Calculated results with some random noise added

monoclinic HfO2 (space group P21/c), extra Cu atom between lattice sites immediately neighbouring the Si-on-Hf substitution
functional: approximate HSE06
binding energy at E_F = mid-gap: 1 eV

crystalline InGaZnO4, with Ga and Zn ordered in rows, Hf_In-Hf_In complex
functional: approximate HSE06
binding energy (positive if they attract) (Hf_In(+1) + Hf_In(+1) → Hf_In–Hf_In(+2)): -0.26 eV

β-Si3N4, nearest-neighbor pair of Si replacing a N atom and Hf at a Si site
functional: approximate HSE06
pair binding energy at total charge 0: 0.63 eV

α-Al2O3, Hf at an Al site paired with a Si_Al substitution
functional: approximate HSE06
Fermi-level-dependent binding energy at the valence band's top: -0.14 eV

diamond cubic Si, B replacing a Si atom paired with a Co atom at an interstitial site
functional: approximate HSE06
neutral-state association energy: 2.29 eV

wurtzite GaN, first-neighbour pair formed by Mg at a site normally held by Ga and C at a site normally held by N
functional: approximate HSE06
remark: the host may rearrange around C_N(+3)
energy gain upon C_N(+3) + Mg_Ga(0) + h⁺ → C_N–Mg_Ga(+4): 3.16 eV

monoclinic ZrO2 (space group P21/c), one H atom in an interstitial position and one Nb atom in place of a host Zr atom on neighbouring sites
functional: approximate HSE06
complex binding energy for total charge +1: 0.18 eV

CuAu-I ordered InGaAs2 (space group P-4m2), nearest-neighbor pair of Te in place of one As atom and C in place of one As atom, an ordered alloy
functional: approximate HSE06
stabilization energy of the pair in C_As(-1) + Te_As(+1) → C_As–Te_As(0): 0.47 eV

bulk hexagonal BN, complex of the O_N substitutional defect and N substituting for B at nearest-neighbour separation
functional: approximate HSE06
remark: some electrons of N_B–O_N(-2) may be the host's own; the host may rearrange around N_B(-1)
binding energy (attraction positive) for N_B(-1) + O_N(-1) → N_B–O_N(-2): 5.06 eV

α-quartz SiO2, complex of aluminum substituting for silicon and a sulfur atom occupying an oxygen site
functional: approximate HSE06
binding energy (positive if they attract) (Al_Si(-1) + S_O(+1) → Al_Si–S_O(0)): 1.46 eV

B1 MgO, Li occupying one Mg site with one N atom in place of a host O atom as its nearest neighbour
functional: approximate HSE06
neutral binding energy: 1.45 eV

zinc-blende GaAs, first-neighbour pair formed by the Se_As substitutional defect and Zn at a site normally held by Ga
functional: approximate HSE06
binding energy, neutral complex from neutral partners: 1.77 eV

wurtzite ZnO (space group P63mc), silver on the zinc site paired with magnesium at a zinc site
functional: approximate HSE06
fixed-charge binding energy for Ag_Zn(+1) + Mg_Zn(0) → Ag_Zn–Mg_Zn(+1): 0.02 eV

wurtzite AlN, zirconium at an aluminum site next to an extra, interstitial nitrogen atom
functional: approximate HSE06
binding energy (positive if they attract) (Zr_Al(-1) + N_i(-1) → Zr_Al–N_i(-2)): 2.76 eV

c-In2O3, nearest-neighbor pair of a H interstitial and substitutional Sn on the In sublattice
functional: approximate HSE06
binding energy (positive if they attract) (between neutral defects): -0.08 eV